Output of a DFT surrogate for real and hypothetical materials (not first-principles results).

SrNbSbO6 [P-31c], at 300 K; ML-r2SCAN; phonon thermal conductivity of the isotopically pure crystal 4.7 W/(m K)
ThBaN$_2$ [P6$_3$/mmc]; ML-r2SCAN; r2SCAN-BTE orientationally averaged lattice thermal conductivity at 300 K in the isotopically pure limit 4.3 W/(m K)
Pd$_2$FrS$_3$ [R$\bar{3}$m]; ML-r2SCAN; r2SCAN-BTE orientationally averaged lattice thermal conductivity at 300 K in the isotopically pure limit 2.52 W/(m K)
Cu2ScAlO4 [P21/m], at 300 K; ML-r2SCAN; phonon thermal conductivity of the isotopically pure crystal 16.5 W/(m K)
SnCu$_3$GaZn$_3$S$_8$ [P2/c]; ML-r2SCAN; r2SCAN-BTE orientationally averaged lattice thermal conductivity at 300 K in the isotopically pure limit 5.3 W/(m K)
ZnSr$_4$S$_5$ [R3m]; ML-r2SCAN+rVV10; r2SCAN-BTE orientationally averaged lattice thermal conductivity at 300 K in the isotopically pure limit 2.67 W/(m K)
Na$_4$P$_2$O$_7$ [P2$_1$2$_1$2$_1$], temperature: 300; ML-r2SCAN; r2SCAN-BTE orientationally averaged lattice thermal conductivity at 300 K in the isotopically pure limit 1.00 W/(m K)
CuMg2P2N5 [Cmc21], temperature: 300; ML-r2SCAN; r2SCAN-BTE orientationally averaged lattice thermal conductivity at 300 K in the isotopically pure limit 13.0 W/(m K)
RbCoO2 [Cmcm], at 300 K; ML-r2SCAN; phonon thermal conductivity of the isotopically pure crystal 4.6 W/(m K)
Ga$_6$ZnSr$_5$S$_{15}$ [Ama2], evaluated at temperature T = 300 K; ML-r2SCAN; phonon thermal conductivity of the isotopically pure crystal 0.95 W/(m K)
Zn$_2$CdMgS$_4$ [Pc], temperature: 300; ML-r2SCAN; r2SCAN-BTE orientationally averaged lattice thermal conductivity at 300 K in the isotopically pure limit 9.2 W/(m K)
NaSrAs [P-62m], at 300 K; ML-r2SCAN+rVV10; phonon thermal conductivity of the isotopically pure crystal 2.88 W/(m K)
Pd$_3$K$_2$Te$_4$ [Fddd], temperature: 300; ML-r2SCAN; r2SCAN-BTE orientationally averaged lattice thermal conductivity at 300 K in the isotopically pure limit 0.47 W/(m K)
PbSnO$_4$La [Pnma], evaluated at temperature T = 300 K; ML-r2SCAN+U; phonon thermal conductivity of the isotopically pure crystal 2.05 W/(m K)
Ta$_8$BaO$_{14}$ [Pbam]; ML-r2SCAN; r2SCAN-BTE orientationally averaged lattice thermal conductivity at 300 K in the isotopically pure limit 9.1 W/(m K)
Al$_2$NaPS$_2$ [I$\bar{4}$m2], temperature: 300; ML-r2SCAN; r2SCAN-BTE orientationally averaged lattice thermal conductivity at 300 K in the isotopically pure limit 11.8 W/(m K)
Ga$_2$SnSeS$_3$ [P1], evaluated at temperature T = 300 K; ML-r2SCAN; phonon thermal conductivity of the isotopically pure crystal 2.00 W/(m K)
IrInO$_3$ [P2$_1$/m], evaluated at temperature T = 300 K; ML-r2SCAN+rVV10; phonon thermal conductivity of the isotopically pure crystal 18.4 W/(m K)
TlBa$_2$O$_7$H$_7$ [Fdd2], temperature: 300; ML-r2SCAN; r2SCAN-BTE orientationally averaged lattice thermal conductivity at 300 K in the isotopically pure limit 1.27 W/(m K)
Y2Al6Cu3Ag3S16 [Cmmm], at 300 K; ML-r2SCAN; phonon thermal conductivity of the isotopically pure crystal 1.06 W/(m K)
Ag2InAlTe4 [I-4], temperature: 300; ML-r2SCAN; r2SCAN-BTE orientationally averaged lattice thermal conductivity at 300 K in the isotopically pure limit 1.59 W/(m K)
As2Te3 [C2/m], at 300 K; ML-r2SCAN+rVV10; phonon thermal conductivity of the isotopically pure crystal 1.26 W/(m K)
Cd$_4$TeSe$_3$ [Pmm2], evaluated at temperature T = 300 K; ML-r2SCAN+rVV10; phonon thermal conductivity of the isotopically pure crystal 3.7 W/(m K)
NiH$_3$F$_6$ [P$\bar{1}$], evaluated at temperature T = 300 K; ML-r2SCAN+U; phonon thermal conductivity of the isotopically pure crystal 1.87 W/(m K)